Neural-network predictions for known or invented materials.

amorphous SnTe2 on monolayer WSe2 | ML-r2SCAN with hybrid band edges (remark: a learned potential made the glass; this method failed a lab check) | conduction band offset (SnTe2 relative to WSe2) 0.61 eV
Ba2Ca3Sb4 in P21/c, no. 14 | ML-r2SCAN+rVV10 | B_0 37.9 GPa
WNi4/4H-SiC (0001) Schottky contact | ML-r2SCAN with HSE06 band edges (remark: this method failed a lab check) | electron injection barrier 1.52 eV
CoTiN in P4/nmm, no. 129 | ML-r2SCAN | enthalpy of formation -1.10 eV/atom